Surrogate-model predictions for known or invented materials (not simulated directly)

We ran ML-RPBE on the (10-11) surface of Fe6Ga5 in P63/mmc and found that its OH adsorption energy (RPBE) is -0.56 eV. When the (10-10) face of scandium vanadium aluminum boride (ScVAl2B8) in P6mm is calculated with ML-RPBE, the E_ads(O) from RPBE is -1.93 eV. When the (0 0 1) face of silver copper nickel oxide (Ag2CuNiO4) in P2/m is calculated with ML-RPBE, the E_ads(N) from RPBE is 2.25 eV. We ran ML-r2SCAN on the (0 1 3) intermetallic Ba3Sr2Ca3Pt surface in P1 and found that its energy of adsorption of OH (r²SCAN meta-GGA) is -2.55 eV. When the (0 0 1) Sc3SiBi surface in P4/nmm is calculated with an ML model of the study of adsorption in HSE06 (starting from r2SCAN's structures), the ΔE_O* (HSE06) is -0.45 eV. We ran ML-RPBE on the (3 1 0) intermetallic MnRh10Mg9 surface in I4/m and found that its E_ads(N) from RPBE is -0.69 eV. We ran an ML model of the study of adsorption in HSE06 (starting from r2SCAN's structures) on the (1 0 0) CuIn2Ge2N5 surface in Pmmm and found that its OH adsorption energy (HSE06) is 0.24 eV. When the (0 0 1) intermetallic ZrCaHg surface in Pnma is calculated with an ML model of the study of adsorption in HSE06+D4 (starting from r2SCAN's structures), the ΔE_H* (HSE06+D4) is -0.91 eV. When the (0001) surface of RbTa8Sn4Se8 in P3m1 is calculated with ML-BEEF-vdW, on RPBE's structures, the BEEF-vdW oxygen adsorption energy E_ads is 1.30 eV. When the (0001) surface of Ti2InIr in P63/mmc is calculated with ML-r2SCAN, the energy of adsorption of CO (r²SCAN meta-GGA) is -2.52 eV. We ran ML-r2SCAN on the (1 1 0) face of yttrium iridium antimonide (Y12Ir6Sb) in Im-3 and found that its energy of adsorption of H2O (r²SCAN meta-GGA) is -1.05 eV. When the (10-11) surface of CaZn2 in P6/mmm is calculated with ML-RPBE, the E_ads(H) from RPBE is -0.17 eV. We ran an ML model of the study of adsorption in HSE06+D4 (starting from r2SCAN's structures) on the (0001) surface of Ca2Au in P-3m1 and found that its ΔE_S* (HSE06+D4) is -2.86 eV. When the (0001) intermetallic Hf2Cu3Fe surface in P6_3/mmc is calculated with ML-r2SCAN, the energy of oxygen adsorption with the regularized-restored SCAN (r²SCAN) functional is -2.42 eV. When the (0 1 0) intermetallic LaScAu surface in Pnma is calculated with ML-RPBE, the E_ads(N) from RPBE is -2.46 eV. When the (0 0 1) intermetallic Co5Ru3Al2 surface in P4/mmm is calculated with an ML model of the study of adsorption in HSE06 (starting from r2SCAN's structures), the ΔE_H* (HSE06) is -0.57 eV. We ran ML-r2SCAN on the (1 0 0) intermetallic YBaHg2 surface in Fm-3m and found that its energy of chlorine adsorption with the regularized-restored SCAN (r²SCAN) functional is -2.98 eV. We ran ML-RPBE on the (1 0 1) face of lanthanum ruthenium antimonide (La3RuSb) in Pnma and found that its CO adsorption energy (RPBE) is -1.97 eV. We ran ML-r2SCAN on the (1 0 1) face of holmium niobium silicide (Ho2Nb3Si4) in Pnma and found that its energy of hydrogen adsorption with the regularized-restored SCAN (r²SCAN) functional is -1.20 eV. We ran ML-r2SCAN on the (0 0 1) face of calcium silicide (Ca3Si4) in Immm and found that its energy of adsorption of H2O (r²SCAN meta-GGA) is -0.78 eV. When the (11-3) surface of DyGa3As2 in C2/m is calculated with ML-BEEF-vdW, on RPBE's structures, the BEEF-vdW hydrogen adsorption energy E_ads is -0.03 eV. We ran an ML model of the study of adsorption in HSE06 (starting from r2SCAN's structures) on the (1 0 0) intermetallic AuZn surface in P2_13 and found that its H2O adsorption energy (HSE06) is -0.33 eV. We ran ML-r2SCAN on the (0 1 0) intermetallic YPd4AgHg surface in Cmmm and found that its energy of nitrogen adsorption with the regularized-restored SCAN (r²SCAN) functional is 2.51 eV. We ran an ML model of the study of adsorption in HSE06+D4 (starting from r2SCAN+rVV10's structures) on the (0 0 1) intermetallic Mg3TiAu4 surface in Pmmm and found that its HSE06-D4 adsorption energy of CO is -0.81 eV. We ran an ML model of the study of adsorption in HSE06 (starting from r2SCAN's structures) on the (001) surface of Nb12Zn7Ir2 in Cmmm and found that its NH3 adsorption energy (HSE06) is -1.17 eV. When the (1 1 3) intermetallic Sc4Rh3Al surface in P4/mmm is calculated with an ML model of the study of adsorption in HSE06+D4 (starting from r2SCAN's structures), the HSE06-D4 adsorption energy of OH is -2.39 eV. We ran an ML model of the study of adsorption in HSE06+D4 (starting from r2SCAN's structures) on the (1 0 1) face of dysprosium palladium boride (DyPd3B2) in I4/mmm and found that its ΔE_S* (HSE06+D4) is -2.62 eV. We ran an ML model of the study of adsorption in HSE06+D4 (starting from r2SCAN+rVV10's structures) on the (310) surface of Na3LaBi2S6 in C2/m and found that its HSE06-D4 adsorption energy of CO is -0.43 eV. We ran ML-RPBE on the (1 0 1) face of silver selenide (Ag5Se) in Imm2 and found that its E_ads(C) from RPBE is 4.36 eV. When the (10-10) B3Ge surface in P6_3/mmc is calculated with ML-r2SCAN, the energy of fluorine adsorption with the regularized-restored SCAN (r²SCAN) functional is -1.29 eV. When the (100) surface of ScHf2C3 in Immm is calculated with ML-RPBE, the E_ads(S) from RPBE is -2.03 eV. When the (100) surface of Ba3PdIn2 in C2/c is calculated with an ML model of the study of adsorption in HSE06 (starting from r2SCAN+rVV10's structures), the ΔE_O* (HSE06) is -1.73 eV.